Estimated by a model fitted to DFT

We ran estimated HSE06 on Cd on Al's site next to Sb on Al's site in corundum (Al2O3) and found that its neutral complex dissociation energy is 4.06 eV.